# Surrogate-model predictions

We ran ML-DFT-r2SCAN on CdPd6Sb in P-6m2, No. 187 and found that its Fermi-level density of states g(EF) in the presence of SOC is 0.402 per eV per atom.